{"compound": "Na2MnGe2Se6", "space_group": "P-1", "method": "ML-DFT (r2SCAN)", "gap to the next-higher conduction band in the same spin channel [eV]": 0.18}
{"compound": "Y₄MoHf", "space_group": "F4̄3m", "method": "ML-DFT (r2SCAN)", "mean atomic volume [A^3/atom]": 27.0}
{"compound": "Rh₄Pd₁₀Co₂La₉Ba", "space_group": "P3", "method": "ML-DFT (r2SCAN)", "product of bulk resistivity and mean free path (ρ0λ) along the optimal axis [×10⁻¹⁶ Ω m²]": 29.7}
{"compound": "TiCuGdLaO₆", "space_group": "Pc", "method": "ML-r²SCAN+U", "largest local moment [Bohr magnetons]": 7.0}
{"compound": "ScCu₂Na₂Se₄", "space_group": "C2/m", "method": "ML-DFT (r2SCAN)", "Im ε_inter at ħω = 3 eV": 3.73}
{"compound": "RbCs₂AsCl₆", "space_group": "P1", "method": "ML-r²SCAN+rVV10 shifted to the HSE06 gap", "E_onset (direct absorption, α = 10/μm) [eV]": 4.52}
{"compound": "Mg₂CaS₃", "space_group": "Immm", "method": "ML-r²SCAN + SOC", "spin splitting of the valence band [meV]": 0.00}
{"compound": "Cu₇YBa₃O₁₄", "space_group": "P2₁", "system": "T = 300 K", "method": "ML-DFT (r2SCAN)", "heat-capacity-weighted anharmonic linewidth-to-frequency ratio in percent": 2.50}
{"compound": "SnBi₃Sc₈Te₄", "space_group": "R3̄m", "method": "ML-r²SCAN+rVV10", "smallest intraband plasma frequency [eV]": 3.65}
{"compound": "BaPdZn3", "space_group": "Cmcm", "method": "ML-r²SCAN+rVV10", "Im ε_inter at ħω = 0.75 eV": 53}
{"compound": "ZrAg₂F₆", "space_group": "P2₁/c", "method": "ML-r²SCAN shifted to the HSE06 gap", "birefringence at a wavelength of 589 nm": 0.0122}
{"compound": "Co₂TlZr₄CsF₂₂", "space_group": "P1̄", "method": "ML-r²SCAN shifted to the HSE06 gap", "E_onset (direct absorption, α = 10/μm) [eV]": 6.94}